## monoclinic Ga₂O₃(100) with a tetragonal BiOBr(001) overlayer
ML-r2SCAN+rVV10 results
remark: this method failed a lab check
work of separation: 0.30 J m-2

## monoclinic Pt₃Si(110) with a SiC(111)B [F4̄3m] overlayer
ML-r2SCAN+rVV10 results
remark: this method failed a lab check
work of separation: 3.71 J m-2

## cubic RuAl(110) with a cubic BaO(100) overlayer
ML-r2SCAN+rVV10 results
remark: this method failed a lab check
work of separation: 1.21 J m-2

## orthorhombic Ni₃B(010) with a cubic Au(111) overlayer
ML-r2SCAN+rVV10 results
remark: this method failed a lab check
work of separation: 3.50 J m-2

## orthorhombic LaInO₃(100) with a monoclinic Nb₂O₅(100) overlayer
ML-r2SCAN+rVV10 results
remark: this method failed a lab check
work of separation: 1.65 J m-2

## hexagonal WC(112̄0) with a hexagonal Zr₅Ge₃(0001) overlayer
ML-r2SCAN+rVV10 results
remark: this method failed a lab check
work of separation: 4.17 J m-2

## cubic BaO(100) with a tetragonal TiAlN₂(001) [rock salt (100)] overlayer
ML-r2SCAN+rVV10 results
remark: this method failed a lab check
work of separation: 1.37 J m-2

## orthorhombic Ca₂SiO₄(010) with a cubic ErMg(110) overlayer, fit 2
ML-r2SCAN+rVV10 results
remark: this method failed a lab check
work of separation: 1.27 J m-2

## orthorhombic Sb₂S₃(100) with a tetragonal HfO₂(100) overlayer, fit 2
ML-r2SCAN+rVV10 results
remark: this method failed a lab check
work of separation: 0.64 J m-2

## rhombohedral BaSnF₆(112̄0) with a cubic NiAl(110) overlayer
ML-r2SCAN+rVV10 results
remark: this method failed a lab check
work of separation: 0.55 J m-2

## monoclinic Ca₃WO₆(001) with a cubic IrAs₃(110) overlayer
ML-r2SCAN+rVV10 results
remark: this method failed a lab check
work of separation: 1.24 J m-2

## rhombohedral BaNiF₆(101̄0) with an orthorhombic Ca₂GeO₄(101) overlayer
ML-r2SCAN+rVV10 results
remark: this method failed a lab check
work of separation: 0.90 J m-2

## trigonal MgBr₂(0001) with a rhombohedral AlF₃(101̄1) overlayer
ML-r2SCAN+rVV10 results
remark: this method failed a lab check
work of separation: 0.12 J m-2

## cubic LiH(100) with a SiO₂(001) [I4̄2d] overlayer
ML-r2SCAN+rVV10 results
remark: this method failed a lab check
work of separation: 1.73 J m-2

## orthorhombic TiGe₂(001) with a tetragonal TaO₂(110) overlayer
ML-r2SCAN+rVV10 results
remark: this method failed a lab check
work of separation: 1.64 J m-2

## cubic BaO(100) with a cubic NdPdBi(100) overlayer, fit 2
ML-r2SCAN+rVV10 results
remark: this method failed a lab check
work of separation: 0.79 J m-2

## tetragonal ZnIn₂Te₄(100) with an orthorhombic W₂C(010) overlayer
ML-r2SCAN+rVV10 results
remark: this method failed a lab check
work of separation: 1.91 J m-2

## hexagonal Zr₅Si₃(101̄0) with a cubic Fe(100) overlayer
ML-r2SCAN+rVV10 results
remark: this method failed a lab check
work of separation: 3.80 J m-2

## tetragonal BaMoO₄(101) with a cubic Pt(111) overlayer
ML-r2SCAN+rVV10 results
remark: this method failed a lab check
work of separation: 0.64 J m-2

## InSe(0001) [P6₃/mmc] with a tetragonal WB(001) overlayer
ML-r2SCAN+rVV10 results
remark: this method failed a lab check
work of separation: 0.59 J m-2

## cubic SrTiO₃(110) with a hexagonal LiPd(101̄1) overlayer
ML-r2SCAN+rVV10 results
remark: this method failed a lab check
work of separation: 1.48 J m-2

## cubic ZnS(110) with a monoclinic As₂Te₃(001) overlayer, fit 2
ML-r2SCAN+rVV10 results
remark: this method failed a lab check
work of separation: 0.27 J m-2

## hexagonal C(0001) with a tetragonal LaOBr(001) overlayer
ML-r2SCAN+rVV10 results
remark: this method failed a lab check
work of separation: 0.27 J m-2

## TiSi₂(001) [Fddd] with a tetragonal KN₃(100) overlayer, fit 4
ML-r2SCAN+rVV10 results
remark: this method failed a lab check
work of separation: 0.77 J m-2